Machine-learning estimates, not calculations

When Zr₃AlN (001) on top of Na (111) is calculated with ML-r2SCAN+rVV10, the work per unit area to separate the interface into two free surfaces is 1.13 J/m².